ML-r2SCAN predicts that Am₂O₂Te [#164] has a bulk modulus B of 88 GPa.
ML-r2SCAN predicts that Pd2Au4Si [I4/mmm] has an average volume per atom of 16.8 A^3/atom.
ML-r2SCAN gives SiGeIrPt₁₂Rh [#8] an energy of the lowest non-ferromagnetic order relative to the ferromagnetic state of 0 meV per magnetic atom.
ML-r2SCAN predicts that Nd2NiGe2 [P4/mbm] has a theoretical density of 7.59 g cm⁻³.